ZnSc2HfN4 (P2/m) by ML-r²SCAN → r2SCAN E_g w/o SOC 0.86 eV
YPt5Nb2 (#139) by ML-r²SCAN → Debye characteristic temperature from the first moment of the phonon spectrum 248 K